Learned estimates of DFT results:

TiGa2ZnO6 [Imm2]; ML-HSE06, on the structure from r²SCAN; optical dielectric constant ε_∞ calculated with HSE06 4.06
SmAuRh [Pnma], (001) surface; ML-r2SCAN meta-GGA; work function 3.77 eV